Fm-3m VN(100) on Pna21 BiInO3(100) by ML-r2SCAN+rVV10 with HSE06 band edges (remark: this method failed a lab check) -> electron barrier 1.32 eV